Surrogate-model predictions for real and hypothetical materials (not first-principles results):

Calculations on the a-SiO₂/a-HfO₂ heterostructure with a ternary oxide interlayer of 75 cation% Cs and 25 cation% Dy with ML-r2SCAN (remark: a learned potential made the glass; this method failed a lab check; the HfO2 is largely crystalline) yield a ΔV_T of -1.769 V.
Calculations on a lead(100) contact to monolayer zirconium nitride chloride with ML-r2SCAN+rVV10 with HSE06 band edges (remark: this method failed a lab check) yield a barrier height Φ_Bn of 0.17 eV.
Calculations on Pd₃Ba₂O₈ (C2/m) with ML-r2SCAN yield a K_0 of 110 GPa.
With ML-r2SCAN+rVV10, we obtain for Cd₅Nb₄Sb₆F₆₀ (P2₁) a shear modulus of 12.3 GPa.
Calculations on Mg12ZnAs10 (I-43d) with ML-r2SCAN+rVV10 yield a K_0 of 58 GPa.
Calculations on amorphous Al73Mo27 oxide with ML-r2SCAN+rVV10 (remark: a learned potential made the glass) yield an energy of formation ΔE_f of -2.90 eV/atom.
Calculations on P4/nmm SrHCl(001) on Fd-3m ZnGa2O4(100) with ML-r2SCAN+rVV10 with HSE06 band edges yield a barrier height for holes going from SrHCl to ZnGa₂O₄ of 1.69 eV.
Calculations on the interface of GaAs₁₋ₓSbₓ (x = 0.5) with InₓAl₁₋ₓAs (x = 0.3125) on InP(001) with ML-HSE06 with spin–orbit coupling (remark: this method failed a lab check) yield a barrier height for holes going from GaAs₀.₅Sb₀.₅ to In₀.₃₁₂₅Al₀.₆₈₇₅As of 0.70 eV.
With ML-r2SCAN+rVV10, we obtain for a-(GeO₂)₀.₈₂₉(Nb₂O₅)₀.₀₈₃(TiO₂)₀.₀₆₆(Bi₂O₃)₀.₀₂₂ (remark: a learned potential made the glass) a density of 3.89 g cm⁻³.
Calculations on La2Co5Ga4 (Fmmm) with ML-r2SCAN yield an enthalpy of formation of -0.28 eV/atom.
Calculations on a Sc-for-Sr substitution (Sc_Sr) in SnAu₂SrSe₄ (I222) (at the defect's most favorable μ limit) with ML-r2SCAN+rVV10 with HSE06 band edges (remark: further charges may be stable) yield a formation energy for E_F in the middle of the band gap of 1.68 eV.
Calculations on the interface of SrₓCa₁₋ₓTiO₃ (x = 0.5) with strontium stannate on KTaO₃(001) with an ML model of a dielectric-dependent hybrid with spin–orbit coupling (remark: this method failed a lab check) yield a barrier height for electrons going from Sr₀.₅Ca₀.₅TiO₃ to SrSnO₃ of 0.06 eV.
With ML-r2SCAN with hybrid band edges, we obtain for the indium phosphide/a-La₀.₆Si₀.₄O₁.₇ interface (remark: a learned potential made the glass; this method failed a lab check) a conduction-band offset ΔE_c (La₀.₆Si₀.₄O₁.₇ relative to InP) of 3.17 eV.
Calculations on Nb₅SiB₂ (I4/mcm) with ML-r2SCAN yield an enthalpy of formation of -0.70 eV/atom.
With ML-r2SCAN+rVV10, we obtain for a-(La₂O₃)₀.₃₀₂(Ta₂O₅)₀.₂₄₆(ZrO₂)₀.₄₁₃(Al₂O₃)₀.₀₄ (remark: a learned potential made the glass) a density of 6.61 g cm⁻³.
With ML-r2SCAN+rVV10, we obtain for AlBa₃Sb₃ (Cmce) a hole effective mass of 0.70 m0.
Calculations on amorphous Si43Sr40Al17 oxide with an ML model of a learned potential yield a density of 3.38 g cm⁻³.
With ML-r2SCAN+rVV10, we obtain for the (102̄) facet of GePO₃F (P2₁/c) (from the bulk band edges) a valence band maximum below the vacuum level of 7.28 eV.
With ML-HSE06, we obtain for a N interstitial (Nᵢ) in WZn₃N₄ (Pmn2₁) (remark: further charges may be stable) a (-1/0) acceptor level above the valence band of 2.32 eV.
With ML-HSE06, we obtain for Y2CuGe4O12 (P-1) a predicted band gap of 4.38 eV.
With ML-r2SCAN+rVV10, we obtain for LaNi2P2 (I4/mmm) a K_0 of 119 GPa.
With ML-HSE06 with spin–orbit coupling, we obtain for the interface of germanium with gallium antimonide on In₀.₆₈₇₅Ga₀.₃₁₂₅As(001) (remark: this method failed a lab check) a barrier height for holes going from Ge to GaSb of -0.01 eV.
Calculations on magnesium aluminate (100) (Fd3̄m) contacted by tantalum arsenide (001) (I4₁md), lattice match 2 with ML-r2SCAN+rVV10 with HSE06 band edges (remark: this method failed a lab check) yield a barrier height Φ_Bn of 2.72 eV.
Calculations on a-(TiO₂)₀.₇₅(HfO₂)₀.₂(ZrO₂)₀.₀₅ with ML-r2SCAN (remark: a learned potential made the glass) yield a static k value of 27.9.
With ML-r2SCAN+D3, we obtain for amorphous Sb34As13S47Se6 (remark: a learned potential made the glass) a predicted bandgap energy with band tails omitted of 1.70 eV.
Calculations on LaY2MgGa7Cu4 (C2) with ML-r2SCAN yield an enthalpy of formation of -0.49 eV/atom.
Calculations on the interface of In₀.₂₅Al₀.₁₂₅Ga₀.₆₂₅N with MgₓZn₁₋ₓO (x = 0.3125) on AlN(0001) with ML-HSE06 with spin–orbit coupling (remark: this method failed a lab check) yield a barrier height for electrons going from In₀.₂₅Al₀.₁₂₅Ga₀.₆₂₅N to Mg₀.₃₁₂₅Zn₀.₆₈₇₅O of 0.60 eV.
Calculations on the a-SiO₂/a-HfO₂ heterostructure with a ternary oxide interlayer of 75 cation% Ga and 25 cation% Li with ML-r2SCAN (remark: a learned potential made the glass; this method failed a lab check; the HfO2 is largely crystalline) yield a ΔV_T of -0.296 V.
With ML-r2SCAN+rVV10 with HSE06 band edges, we obtain for Pm-3m LaPb3(110) on P4/mbm KAlF4(001) (remark: this method failed a lab check) a barrier height Φ_Bn of 2.41 eV.
With ML-r2SCAN+rVV10 with HSE06 band edges, we obtain for P-3m1 SrZn2P2(0001) on Amm2 BaTiO3(100) a barrier height for holes going from SrZn₂P₂ to BaTiO₃ of 2.93 eV.
With ML-r2SCAN+rVV10, we obtain for a cobalt disilicide (110) contact to monolayer indium monoselenide a work of separation without relaxation of 0.61 J m⁻².
Calculations on WRh3 on CdTe(001) with ML-r2SCAN with HSE06 band edges (remark: this method failed a lab check) yield a barrier height Φ_Bn of 0.62 eV.